Surrogate-model predictions

monoclinic HfO2, Sr on Hf's site next to interstitial Co by ML-estimated HSE06 -> pair binding energy for a Fermi level at mid-gap 1.25 eV